# Output of a DFT surrogate for known or invented materials (not simulated directly)

ML-r2SCAN run on V3Pd/Si(111) metal-semiconductor junction finished: interface energy = -0.21 J m⁻²
ML-r2SCAN run on Zr3Au/InAlAs2(110) metal-semiconductor junction finished: interface energy = -0.25 J m⁻²
ML-r2SCAN run on TiZn3/c-BN(110) metal-semiconductor junction finished: interface energy = 2.99 J m⁻²
ML-r2SCAN run on Ni2In/BP(110) metal-semiconductor junction finished: interface energy = 0.99 J m⁻²
ML-r2SCAN run on HfIr3/InGaAs2(001) metal-semiconductor junction finished: interface energy = 0.84 J m⁻²
ML-r2SCAN run on Ti3Cu4 on H-terminated diamond(001) finished: interface energy = 1.91 J m⁻²
ML-r2SCAN run on V2AlC on 6H-SiC(0001) finished: interface energy = 0.48 J m⁻²
ML-r2SCAN run on YCu2/Si(001) metal-semiconductor junction finished: interface energy = -0.35 J m⁻²
ML-r2SCAN run on Pd2Ge/CdSe(0001) metal-semiconductor junction finished: interface energy = 0.92 J m⁻²
ML-r2SCAN run on ScRh/InAlAs2(001) metal-semiconductor junction finished: interface energy = 0.46 J m⁻²
ML-r2SCAN run on ScB12/4H-SiC(000-1) metal-semiconductor junction finished: interface energy = 1.40 J m⁻²
ML-r2SCAN run on MoNi3/6H-SiC(0001) metal-semiconductor junction finished: interface energy = 1.41 J m⁻²
ML-r2SCAN run on NbPtSi/β-Ga2O3(100) metal-semiconductor junction finished: interface energy = 0.84 J m⁻²
ML-r2SCAN run on Yb on InAlP2(001) finished: interface energy = -2.32 J m⁻²
ML-r2SCAN run on LaSi/AlAs(001) metal-semiconductor junction finished: interface energy = -0.39 J m⁻²
ML-r2SCAN run on ZrC on CdTe(001) finished: interface energy = 0.62 J m⁻²
ML-r2SCAN run on IrSi on H-terminated diamond(001) finished: interface energy = 2.07 J m⁻²
ML-r2SCAN run on ScCu/3C-SiC(001) metal-semiconductor junction finished: interface energy = 1.06 J m⁻²
ML-r2SCAN run on Be/F-terminated diamond(001) metal-semiconductor junction finished: interface energy = -2.48 J m⁻²
ML-r2SCAN run on Y2Au on InGaP2(110) finished: interface energy = -1.63 J m⁻²
ML-r2SCAN run on Sm/InAs(001) metal-semiconductor junction finished: interface energy = -3.38 J m⁻²
ML-r2SCAN run on ScRu/F-terminated diamond(110) metal-semiconductor junction finished: interface energy = -4.91 J m⁻²
ML-r2SCAN run on Mg/β-Ga2O3(010) metal-semiconductor junction finished: interface energy = -3.73 J m⁻²
ML-r2SCAN run on ScNi/CdS(000-1) metal-semiconductor junction finished: interface energy = -1.62 J m⁻²
ML-r2SCAN run on VNi2/c-BN(110) metal-semiconductor junction finished: interface energy = 3.73 J m⁻²
ML-r2SCAN run on Ti2Pd3/GaN(0001) metal-semiconductor junction finished: interface energy = 0.69 J m⁻²
ML-r2SCAN run on PtSn2 on 4H-SiC(0001) finished: interface energy = 1.49 J m⁻²
ML-r2SCAN run on Au3Cu/AlN(10-10) metal-semiconductor junction finished: interface energy = 1.92 J m⁻²
ML-r2SCAN run on Pd3Sn/H-terminated diamond(110) metal-semiconductor junction finished: interface energy = 0.25 J m⁻²
ML-r2SCAN run on RhGa on c-BN(110) finished: interface energy = 3.76 J m⁻²
ML-r2SCAN run on TaSi2/CdZnTe2(001) metal-semiconductor junction finished: interface energy = 1.62 J m⁻²
ML-r2SCAN run on Nb3Rh/GaN(0001) metal-semiconductor junction finished: interface energy = 0.77 J m⁻²